In place of calculations or measurements, all entries below give a machine-learned model's estimate of what the named method would yield. Some random noise has been added.

Method: ML-predicted DFT (r2SCAN); property: interfacial dopant segregation energy; structure: an interstitial vanadium atom at the boundary between Ge(110) and a film of IrGe (remark: an idealized interface); value: about -3.37 eV.
Note on an interface between PtGe<sub>2</sub> (CaCl2 type) and Si(001) containing an extra zinc atom between lattice sites (remark: an idealized interface): interfacial dopant segregation energy with ML-predicted DFT (r2SCAN) is about -2.6 eV.
The ML-predicted DFT (r2SCAN) value of the segregation energy (dopant energy at the best interface site minus that inside the semiconductor) for the Hf_i defect at the junction of Pt and Si(001) (remark: an idealized interface) is -4.2 eV.
Note that the ML-predicted DFT (r2SCAN) segregation energy (negative when the best interface site is more stable than a site inside the semiconductor) for interstitial hafnium at an interface site in the ScSi/Si(111) stack (remark: an idealized interface) is -1.4 eV.
For reference, the ML-predicted DFT (r2SCAN) interfacial dopant segregation energy for molybdenum at an interstitial site at the plane of contact between Rh and Si(001) (remark: an idealized interface) is -2.7 eV.
Estimated best-site segregation energy (interface minus semiconductor interior) for selenium on a host lattice site at the interface of Si(001) with an overlayer of Gd (remark: an idealized interface) (ML-predicted DFT (r2SCAN)): -4.5 eV.
For the Mg (hcp)/Si(110) interface with one beryllium atom in place of a host Si atom (remark: an idealized interface), the segregation energy (negative when the best interface site is more stable than a site inside the semiconductor) expected from ML-predicted DFT (r2SCAN) is -1.2 eV.
We consider the GdSi (FeB type)/SiGe(110) interface with the selenium-on-Si substitution (remark: an idealized interface), for which the ML-predicted DFT (r2SCAN) dopant segregation energy is -4.37 eV.
With the ML-predicted DFT (r2SCAN) functional, the interface segregation energy for one vanadium atom in an interstitial position where Zr<sub>5</sub>Si<sub>3</sub> (Mn5Si3 type) meets Si(111) (remark: an idealized interface) works out to about -3.3 eV.
Checked the ML-predicted DFT (r2SCAN) best-site segregation energy (interface minus semiconductor interior) for carbon at an interstitial site at an interface site in the Gd<sub>3</sub>Si<sub>5</sub> (AlB2 type with ordered vacancies)/SiGe(110) stack (remark: an idealized interface) and got -3.0 eV.
Q: What is the ML-predicted DFT (r2SCAN) segregation energy for an extra zinc atom between lattice sites sitting between the Be (hcp) film and the Ge(111) surface (remark: an idealized interface)? A: about -1.11 eV.
Note on W on SiGe(001) with sulfur occupying one Si site at the interface (remark: an idealized interface): bulk-to-interface transfer energy (dopant energy at the best interface site minus that in the semiconductor) with ML-predicted DFT (r2SCAN) is about -2.3 eV.
At the ML-predicted DFT (r2SCAN) level, the solute segregation energy (energy with the dopant at its preferred interface site less that with it in the semiconductor) for bismuth at a site normally held by Si at the junction of Sr<sub>5</sub>Ge<sub>3</sub> (relaxed from COD 8101451) and SiGe(001) (remark: an idealized interface) is -0.98 eV.
For a system consisting of interstitial platinum at the boundary between Si(110) and a film of Pt (remark: an idealized interface), the ML-predicted DFT (r2SCAN) segregation energy (negative when the best interface site is more stable than a site inside the semiconductor) is about -2.0 eV.
With exchange and correlation described by ML-predicted DFT (r2SCAN), the segregation energy for an extra sulfur atom between lattice sites placed at the ErBi-on-Si(110) interface (remark: an idealized interface) is -3.8 eV.
